Within ML-DFT (r2SCAN), RbTaAl2O6 [Pmn2_1, orthorhombic] is found to have a predicted band-gap energy (incl. SOC) of 4.78 eV.

Within ML-r²SCAN+rVV10, NbTe2Br2 [P-1, triclinic] (at 300 K) is found to have a lattice heat diffusivity of 2.07 mm²/s.

Within ML-r²SCAN+rVV10, a neutral missing Ca atom in Ca2InBiSb [P2_1/m, monoclinic] is found to have a total magnetic moment difference (cell with one vacancy minus perfect cell) of -0.005 μB.

KRbGeO2S [C2/m, monoclinic] was studied in ML-r²SCAN + SOC, where its r2SCAN E_g w/ SOC equals 3.56 eV.

Within ML-r²SCAN shifted to the HSE06 gap, Na4BiTcO6 [C2, monoclinic] is found to have an optical constant n at 589 nm of 1.97.

Within ML-DFT (r2SCAN), Ra2Cu(PO4)2 [C2/m] is found to have a F_vib including zero-point energy at 100 K of 75.8 meV per atom.

Within ML-DFT (r2SCAN), YMgTa3SnB4Pt4 [I-4m2, tetragonal] is found to have an interband contribution to ε_2 at 2 eV of 20.4.

Within ML-r²SCAN+rVV10, SnCa [Fm-3m] is found to have a magnetic moment per atom of 0.000 μB/atom.

Within ML-DFT (r2SCAN), Ta2VPb2 [R-3m, rhombohedral] is found to have a C_abs/V of a small sphere in water (700–1350 nm) of 4.19 μm²/μm³.

Within ML-DFT (r2SCAN), MgMn4Sn3 [R-3m, rhombohedral] is found to have a fractional change in magnetic moment per fractional change in volume of 0.64.

Within ML-DFT (r2SCAN), Ge3RuIr2 [P4/mmm, tetragonal] is found to have a Poisson's ratio σ of 0.369.

Within ML-r²SCAN+rVV10, In2Sn2Te3 [R-3m, rhombohedral] is found to have an elastic stiffness C11 of 63 GPa.

CeIr2Si [P6_222, hexagonal] was studied in ML-DFT (r2SCAN), where its largest local moment equals 0.70 μB.

Ra2GeO3 [P-4m2, tetragonal] was studied in ML-DFT (r2SCAN), where its predicted slope of E_g versus the natural logarithm of volume equals 0.63 eV.

K2TeS [Pnma] was studied in ML-r²SCAN+rVV10 shifted to the HSE06 gap, where its direct absorption edge (α = 10 μm⁻¹) equals 3.05 eV.

Ba15Si2Sn4GeW2 [Pnc2] was studied in ML-DFT (r2SCAN), where its C_abs/V of a small sphere in water (700–1350 nm) equals 4.17 μm²/μm³.